Within ML-r2SCAN+rVV10 and r2SCAN, SnGe2S3 in P21/m is found to have a mean LO phonon frequency ωLO of 28 meV. a La2Y4HfZr2O15(01-11) slab in P31 was studied in ML-DFT-r2SCAN, where its ESS − EV (filled surface states) equals 0.47 eV. Within ML-DFT-r2SCAN, Dy7UMn16 in P3m1 is found to have an ε2 at 0.5 eV excluding the intraband (Drude) term of 62. Within ML-DFT-r2SCAN, Zr2MgFe3 in Amm2 (remark: probably metallic, and in good metals electrons carry most of the heat) is found to have a glass limit of κ_lat of 1.0 W/m·K. Co2Ag6BrCl3F12 in C2/m was studied in ML-r2SCAN+U, where its product of electrical resistivity ρ and carrier mean free path λ equals 78 ×10⁻¹⁶ Ω m². SrZnO2(001) on top of Sc2Se3(001) was studied in ML-r2SCAN+rVV10, where its shortest interfacial contact distance equals 1.9 Å. Zr3RuS6 in R-3 was studied in ML-DFT-r2SCAN, where its lowest Drude plasma frequency equals 1.9 eV. Ba3CaPd in Cm was studied in ML-r2SCAN+rVV10, where its ρλ product along the least favorable axis equals 84 ×10⁻¹⁶ Ω m². Within ML-r2SCAN with HSE06 band edges, a Ti3SiC2/Ge(111) stack (remark: this method failed a lab check) is found to have a hole Schottky barrier of 0.1 eV. Within ML-r2SCAN+U+rVV10, MgCr2O12 in P-1 is found to have a vibrational free energy F_vib at T = 298 K of 44 meV per atom. V3Mn2Al2 in R-3m was studied in ML-DFT-r2SCAN, where its ΔHf (incl. SOC) equals -0.3 eV per atom. Within ML-r2SCAN with HSE06 band edges, Be on Al's site in AlAs in F-43m (remark: further charges may be stable) is found to have a trap depth Ec − Et (-/0) of 2.0 eV.